Estimates, from a fitted model

We note that Y0.2Ce0.8Te1.95 has an ML-estimated elastic constant C12 of 41 GPa.
We note that Ru0.78Co0.22O2 has an ML-estimated elastic constant C12 of 190 GPa.